Estimates, from a fitted model

For each compound: ML-estimated fundamental gap [electron volts]; ML-estimated bulk modulus [gigapascals]; ML-estimated Debye temperature Θ_D [K]; ML-estimated energy of formation [eV atom⁻¹]
LiBiSeO, 1.03 61 230 -1.2
CsTlB$_{2}$Se$_{4}$, 2.32 16.8 130 -0.53
Ba$_{2}$Sb$_{2}$O$_{7}$, 3.83 131 440 -2.4
K$_{3}$Ta$_{2}$SbSe$_{11}$, 1.55 18.8 150 -0.80
ScRbSe$_{2}$, 2.40 43.8 250 -1.8
La$_{3}$As$_{4}$, 0.34 75 260 -1.4
CsPrW$_{2}$O$_{6}$, 0.87 157 370 -2.5
Al$_{0.7}$In$_{0.3}$N, 3.69 178 660 -1.1
Mo$_{0.06}$W$_{0.94}$S$_{2}$, 2.08 57 260 -0.9
Ni$_{1.172}$Pt$_{0.05}$Ga$_{5.187}$Se$_{7.591}$, 1.65 49.8 250 -0.70
CsHgCl$_{2.5}$Br$_{0.5}$, 2.95 28.0 150 -1.4
Sm$_{2}$Eu$_{3}$Fe$_{3}$F$_{18}$, 3.51 75 320 -3.6
Mo$_{0.92}$Ta$_{0.08}$S$_{2}$, 1.75 56 310 -1.0
Cs$_{0.25}$Rb$_{0.75}$I, 5.72 11.5 110 -1.7
Cs$_{2}$BaNb$_{2}$Se$_{11}$, 1.51 17.7 150 -1.0
Na3O3Sb, 3.66 37.6 330 -1.7
ScPdBi, 0.13 95 250 -0.9
MgAg$_{2}$GeS$_{4}$, 2.73 58 250 -0.66
In$_{0.57}$Bi$_{0.43}$O$_{2}$, 2.01 163 380 -1.4
Pd0.25Pt0.75SeS (Pbca), 0.69 51 220 -0.34
Rb₄La₃DyTe₆O₂₆, 3.36 71 320 -2.1
Na2Sn0.8Si0.2F6, 7.02 30.6 300 -3.0
CuO$_{0.99}$F$_{0.01}$, 1.52 122 330 -0.80
NaI$_{0.9}$Br$_{0.1}$, 5.57 16.7 170 -1.5
Al$_{0.06}$Ga$_{0.94}$Sb, 0.79 56 270 -0.22
Re$_{2}$Sb$_{4}$Se$_{13}$, 0.64 33.4 170 -0.24
Zn2.8Sr1.2CN4, 2.75 87 370 -0.47
Nb$_{2}$Tl$_{3}$AgSe$_{12}$ (#14), 0.97 26.9 160 -0.47
Cs3CuAg8I13, 2.90 11.8 96 -0.69
HoH$_{2}$O$_{2}$F, 6.58 88 410 -2.7
CdSeSb$_{0.008}$Sn$_{0.002}$ (#216), 1.75 52 180 -0.69
Cs3Sb0.71Bi1.29Cl9, 2.85 14.9 150 -1.6